# Learned estimates of DFT results for known or invented materials

ordered Ga₀.₈₇₅In₀.₁₂₅P (#216)
functional: ML-r²SCAN
transverse sound velocity: 3.54 km s⁻¹

Fd-3m C(111) on P21/c LaVO4(010)
functional: ML-r2SCAN+rVV10 with HSE06 band edges
conduction-band edge of C above that of LaVO₄: 2.38 eV